{"compound": "ZrTa", "space_group": "P21/m", "system": "(001) surface", "method": "ML-r2SCAN", "r²SCAN ΔE_ads(H) [eV]": -1.06}
{"compound": "NbCo2BP2O10", "space_group": "P21/m", "method": "ML-HSE06", "ion-clamped dielectric constant": 3.40}
{"compound": "Ba4TiRuO8", "space_group": "Cmmm", "method": "ML-r2SCAN", "B0 [GPa]": 115}
{"compound": "P-3m1 Sb2Te(0001) on I4/mmm Nd2O2Te(103)", "method": "ML-r2SCAN+rVV10 with HSE06 band edges", "remark": "this method failed a lab check; 4f levels left out", "barrier height ΦBn [eV]": 1.71}